Rough figures, taken from calculations and perturbed at random.

Checked the approximate r2SCAN+rVV10 unrelaxed work of separation for single-layer germanium monosulfide supported on chromium(110) (remark: the sheet didn't stay whole) and got about 5.4 J/m².
For reference, the approximate r2SCAN+rVV10 work of separation for P4/mbm Hf3Si2(100) on I-42d CuAlS2(101) (remark: this method failed a lab check: work of separation) is about 1.8 J/m².
The approximate HSE06 data give the transition level below conduction band (+1/0) for the Al-H pair (Al_Si–H_i) in sinoite (disilicon dinitride oxide) as about 6.03 eV.
Entry for the junction between Zn0.6875Cd0.3125Se and Hg0.4375Zn0.5625S on GaAs(001): approximate HSE06 with spin–orbit coupling electron barrier from the first layer into the second = about -0.56 eV.
Modelling the gallium arsenide (110) [F-43m]/silver indium oxide (01-12) [R-3m] interface with approximate r2SCAN+rVV10 with HSE06 band edges, one finds that the conduction offset (film less substrate) is about 1.4 eV.
When an YIr2 contact on aluminum phosphide (001) (remark: this method failed its lab check) is treated with approximate r2SCAN with HSE06 band edges, the electron barrier is about 0.76 eV.
The value we adopt for the approximate r2SCAN upper bound on the migration barrier (in all three dimensions) of diffusion of interstitial As in HfO2 (hafnia) (#29, polar orthorhombic, +5 charge state) is about 3.55 eV.
Question: For diffusion of the In_Ni-V_Ni complex in Ni (nickel) (#225, fcc), what is the migration barrier (in all three dimensions) in approximate r2SCAN? Answer: about 0.59 eV.
The entry for interstitial Li at the Si0.75Ge0.25/Si(001) interface (1.69×10¹⁴ cm⁻²) (remark: the alloy is an ordered stand-in) records the approximate HSE06 segregation energy (from the interior of Si0.75Ge0.25) as 0.04 eV.
Entry for the Al-Ta pair (AlSn–TaSn) in rutile stannic oxide (#136): approximate HSE06 binding energy (positive if they attract) (between neutral defects) = 2.82 eV.
The predicted transition level above valence band (0/-2) for F on O's site next to La on Hf's site in HfSiO4 (I41/amd) (remark: the host may rearrange around F_O–La_Hf(-2)), using approximate HSE06, is about 5.59 eV.
For a system consisting of the Σ11(332) boundary of rhodium with C solute in interstice 1, the approximate HSE06 (Ansatz, on a learned potential's structure, coarse mesh) segregation energy per defect is about -0.19 eV.
Next is diffusion of interstitial He in SiO2 (silicon dioxide) (#154, α-quartz, neutral), where approximate r2SCAN puts the migration barrier (along [0 0 1]) at about 0.39 eV.
In the case of diffusion of interstitial Ti in ZrO2 (zirconium dioxide) (#14, monoclinic, +4 charge state), the migration barrier (along [1 0 1]) from approximate r2SCAN is 2.10 eV.
In the approximate r2SCAN+rVV10 with HSE06 band edges description of the hafnium triselenide (10-1) [P2_1/m]/ScAl3N4(010) [Cm] [wurtzite (11-20)] interface, the conduction offset (film less substrate) is -1.80 eV.
When a vertical Mo0.25W0.75S2/platinum disulfide heterostructure of monolayers is treated with approximate r2SCAN+rVV10 with HSE06 band edges, the electron barrier from the lower sheet into the upper is about 0.23 eV.
Within the approximate HSE06 approximation, the migration barrier (in all three dimensions) for diffusion of interstitial Sn in LaAlO3 (LAO) (#167, rhombohedral, neutral) (remark: r2SCAN's barrier changed by -0.60 eV from the smaller supercell to the larger, so it may not be converged in the cell's size) takes the value about 1.54 eV.
When the junction between zinc selenide and GaAs0.8125P0.1875 on Ge(110) (remark: this method failed a lab check: barrier for electrons) is treated with approximate HSE06 with spin–orbit coupling, the electron barrier from the first layer into the second is -0.1 eV.
